Estimates for ideal, clean interfaces

V₂GaC(101̄0)/SrHBr(001) stack
functional: ML-predicted r2SCAN+rVV10
remark: this method failed a lab check: work of separation
work of separation: 0.29 J/m^2

ThRh₃(110)/cubic CdS(100) stack
functional: ML-predicted r2SCAN+rVV10
remark: this method failed a lab check: work of separation
work of separation: 2.22 J/m^2